# A fitted model's guesses for real and hypothetical materials (not calculations)

Calculations on Ca₂Sn₃O₈ (Cmce) with ML-r2SCAN yield a high-frequency dielectric constant ε∞ (r2SCAN) of 3.44.